At the ML-vdW-DF-cx level, tetragonal CdIn2SiP4 (#121) shows a formation energy per atom of -0.23 eV atom⁻¹.
According to ML-r2SCAN meta-GGA, orthorhombic K7Hf4AgPd12Se21S3 (#43) has a formation energy per atom of -0.96 eV atom⁻¹.
According to ML-r2SCAN meta-GGA, Ce3ThO8 (Pm-3m) has a B_0 of 202 GPa.
According to ML-r2SCAN meta-GGA, the (0001) surface of Y5AuGa4 (P3m1) has a workfunction of 3.02 eV.